{"compound": "Co3Pt2Ir4", "space_group": "C2/m", "method": "ML-r2SCAN", "cell volume per atom [Å3/atom]": 13.5}